Learned estimates of DFT results for possibly hypothetical materials:

## BaPtZn4 (Pmma)
ML-DFT (r2SCAN) results
ε″ (interband, 1.25 eV): 27.5

## FCoRuAg2 (I-4m2, no. 119)
ML-DFT (r2SCAN) results
figure of merit ρλ along the optimal transport axis: 12.3 ×10⁻¹⁶ Ω m²